Te [R-3, rhombohedral], H interstitial defect by ML-DFT-HSE06 (remark: further charges may be stable) => charge-state transition level (+/0) referenced to the VBM 0.63 eV
Cs3Ge8Bi [Imm2, orthorhombic], H interstitial defect by ML-DD-RSH-CAM (remark: further charges may be stable) => charge-state transition level (+/0) referenced to the VBM 1.20 eV
Al2O3 [R-3c, rhombohedral], Ni substituting for Al by ML-DD-RSH-CAM (remark: further charges may be stable) => charge-state transition level (+/0) referenced to the VBM 1.78 eV
SrO3 [Aea2], F on O's site by ML-r2SCAN with HSE06 band edges (remark: further charges may be stable) => charge-state transition level (+/0) referenced to the VBM 0.89 eV